Estimated by a model fitted to DFT

When Sc on Hf's site next to Si on Hf's site in HfO2 (space group Pca21) is calculated with ML-predicted DFT-HSE06, the association energy (neutral defects, positive if bound) is 0.62 eV.
We ran surrogate DFT-HSE06 on the Li–vacancy complex (Li(Al)–V(Al)) in 2H-AlN and found that its association energy (Li(Al)^0 + V(Al)^0 -> (Li(Al)-V(Al))^0, positive if bound) is 1.26 eV.
When C on O's site next to Ti on Si's site in Si2N2O (space group Cmc21) is calculated with estimated DFT-HSE06, the association energy (EF at midgap, positive if bound) is 0.14 eV.
When interstitial Co next to interstitial F in diamond-cubic Ge (space group Fd-3m) is calculated with ML-estimated DFT-HSE06, the association energy (Co(i)^+ + F(i)^- -> (Co(i)-F(i))^0, positive if bound) is 0.52 eV.
We ran ML-predicted DFT-HSE06 on Mg on Al's site next to interstitial Cr in θ-Al2O3 (space group C2/m) and found that its association energy (Mg(Al)^- + Cr(i)^2+ -> (Mg(Al)-Cr(i))^+, positive if bound) is 1.46 eV.
We ran estimated DFT-HSE06 on Sb on La's site next to Sr on La's site in rhombohedral LaAlO3 (space group R-3c) and found that its association energy (EF at the CBM, positive if bound) is -0.17 eV.
We ran surrogate DFT-HSE06 on the Fe–H complex (Fe(i)–H(i)) in diamond cubic Si and found that its association energy (EF at the CBM, positive if bound) is 1.11 eV.
When O on Si's site next to interstitial F in 3C-SiC (space group F-43m) is calculated with estimated DFT-HSE06, the association energy (O(Si)^2+ + F(i)^- -> (O(Si)-F(i))^+, positive if bound) is 3.5 eV.
When the Li–Li complex (Li(In)–Li(i)) in bixbyite In2O3 (space group #206) is calculated with estimated DFT-HSE06, the association energy (neutral defects, positive if bound) is 2.66 eV.
When the Mg–Si complex (Mg(Ga)–Si(N)) in hexagonal GaN is calculated with estimated DFT-HSE06, the association energy (Mg(Ga)^0 + Si(N)^5+ + h⁺ -> (Mg(Ga)-Si(N))^6+, positive if bound) is 3.87 eV.
We ran ML-predicted DFT-HSE06 on a vacancy of O next to interstitial Be in anatase TiO2 (space group I41/amd) and found that its association energy (EF at midgap, positive if bound) is -0.34 eV.
When the Ga–N complex (Ga(Zn)–N(i)) in wurtzite ZnO is calculated with surrogate DFT-HSE06, the association energy (Ga(Zn)^+ + N(i)^- -> (Ga(Zn)-N(i))^0, positive if bound) is 0.88 eV.
We ran ML-estimated DFT-HSE06 on the As–Fe complex (As(Ga)–Fe(i)) in zincblende GaAs (space group #216) and found that its association energy (As(Ga)^+ + Fe(i)^0 -> (As(Ga)-Fe(i))^+, positive if bound) is 0.38 eV.
We ran estimated DFT-HSE06 on the In–Li complex (In(Ga)–Li(i)) in zincblende GaP (space group #216) and found that its association energy (In(Ga)^0 + Li(i)^+ -> (In(Ga)-Li(i))^+, positive if bound) is 0.06 eV.
When Ga on Zr's site next to Sb on Zr's site in monoclinic ZrO2 (space group P21/c) is calculated with surrogate DFT-HSE06, the association energy (Ga(Zr)^+ + Sb(Zr)^+ -> (Ga(Zr)-Sb(Zr))^2+, positive if bound) is 0.12 eV.
We ran estimated DFT-HSE06 on the Cu–Mg complex (Cu(Mo)–Mg(Mo)) in 2H-MoS2 and found that its association energy (neutral defects, positive if bound) is 1.1 eV.
When Te on O's site next to interstitial C in beta-Ga2O3 (space group C2/m) is calculated with ML-DFT-HSE06, the association energy (neutral defects, positive if bound) is 0.3 eV.
When B on Mg's site next to Hf on Mg's site in MgO (space group Fm-3m) is calculated with surrogate DFT-HSE06, the association energy (B(Mg)^0 + Hf(Mg)^0 -> (B(Mg)-Hf(Mg))^0, positive if bound) is 1.75 eV.
When C on O's site next to Cl on O's site in rutile SnO2 (space group P42/mnm) is calculated with ML-DFT-HSE06, the association energy (C(O)^- + Cl(O)^+ -> (C(O)-Cl(O))^0, positive if bound) is 0.71 eV.
When the Cu–Cu complex (Cu(i)–Cu(i)) in α-quartz SiO2 (space group #154) is calculated with ML-DFT-HSE06, the association energy (Cu(i)^+ + Cu(i)^2+ -> (Cu(i)-Cu(i))^3+, positive if bound) is -1.39 eV.
When the Al–In complex (Al(B)–In(B)) in hexagonal BN is calculated with ML-predicted DFT-HSE06, the association energy (Al(B)^- + In(B)^- -> (Al(B)-In(B))^2-, positive if bound) is 0.82 eV.
When Mg on In's site next to Sn on Zn's site in InGaZnO4 (space group P2/m) (an ordered alloy) is calculated with ML-estimated DFT-HSE06, the association energy (EF at the CBM, positive if bound) is 0.66 eV.